amorphous Zn43Bi28Ge29 oxide by ML-r²SCAN+rVV10 (remark: a learned potential made the glass) => E_form -1.57 eV per atom
amorphous Zr61Ti20Hf19 oxide by ML-r²SCAN+rVV10 (remark: a learned potential made the glass) => Young's modulus 139 GPa
LiAuF4 [I4/mcm], (103) surface by ML-DFT (r2SCAN) => γ_surf 0.34 J m-2
Ge3Cu3P2S8 [P1, no. 1], V(Ge) defect by ML-hybrid DFT (HSE06) (remark: further charges may be stable) => ε(0/1-) − E_v 0.33 eV
DyYGa [Pnma, no. 62], (101) surface by ML-RPBE => E_ad of S using RPBE -3.54 eV
amorphous Al64Te23Co13 oxide by ML-r²SCAN with HSE06's shift (remark: a learned potential made the glass; this method failed a lab check) => estimated band gap energy by the Tauc method 4.09 eV
Hg0.125Cd0.6875Mg0.1875Te/Hg0.125Cd0.875Te on MgSe(001) by ML-HSE06 with spin–orbit coupling (remark: this method failed a lab check) => conduction band lineup (Hg0.125Cd0.875Te measured from Hg0.125Cd0.6875Mg0.1875Te) -0.14 eV
monolayer MoS2 on Ga(010) by ML-r²SCAN+rVV10 with HSE06 band edges (remark: this method failed a lab check) => Schottky barrier to the conduction band 0.53 eV
AgGeClO5 [C2/c] by ML-hybrid DFT (HSE06) => electronic contribution to the dielectric constant 3.22
BeCl2 [R-3m, no. 166], for T = 300 K by ML-r²SCAN+U+rVV10 => isotope-pure lattice thermal conductivity (LTC) 5.9 W/m-K
Mo (110)/monoclinic HfZrO4 (001) [ferroelectric hafnia (100)] junction by ML-r²SCAN+rVV10 (remark: this method failed a lab check) => work of separation 2.34 J m-2
Al6Ge [Fm-3m, no. 225], (100) surface by ML-DFT-PBEsol => work function 4.27 eV
PbW2O8 [P2/c, no. 13], (010) surface by ML-DFT (r2SCAN) => ionization potential (IP) 8.61 eV
Cd12Se9S2O [P2_1/c, no. 14] by ML-r²SCAN and r²SCAN+rVV10 => electronic contribution to the dielectric constant 6.56
amorphous HfSiO4 with a crystalline Hf overlayer by ML-DFT (r2SCAN) (remark: a learned potential made the glass; this method failed a lab check) => metal gate effective work function 3.88 eV
non-crystalline Al2O3/SiO2/La2O3-doped HfO2 (9.6 mol% Al2O3, 3.4 mol% SiO2 and 2.8 mol% La2O3) by ML-r²SCAN+rVV10 (remark: a learned potential made the glass) => Young's modulus 143 GPa
Hf2TiN4 [Fd-3m, no. 227] by ML-DFT (r2SCAN) => bulk modulus K 229 GPa
Ba6Mg19Ti4 [C2/m, no. 12] by ML-DFT (r2SCAN) => bulk modulus K 27.7 GPa
Mg3HgSe4 [P-43m], Hg on Se's site, in the growth that favours it most by ML-r²SCAN+rVV10 with HSE06 band edges (remark: further charges may be stable) => defect formation enthalpy with the Fermi energy at midgap 2.25 eV
Au (100)/1L-MoSSe (S side down) junction by ML-r²SCAN+rVV10 => unrelaxed separation energy per unit area 0.76 J m-2
film of Ni2In3 (01-11) on ZnSe (110) by ML-r²SCAN+rVV10 with HSE06 band edges (remark: this method failed a lab check) => Schottky barrier to the conduction band 0.98 eV
Ac3GeS2 [I4/mmm] by ML-DFT (r2SCAN) => estimated VBM–CBM gap 0.00 eV
GeSiF [Pmn21] by ML-hybrid DFT (HSE06) => estimated VBM–CBM gap 1.04 eV
β-Ga1.75In0.25O3/β-Al0.25In0.25Ga1.5O3 heterojunction on a (−201) β-Al0.5In0.5GaO3 substrate by an ML model of a dielectric-dependent hybrid with spin–orbit coupling (remark: this method failed a lab check) => valence band lineup (β-In0.25Ga1.75O3 measured from β-Al0.25In0.25Ga1.5O3) 0.00 eV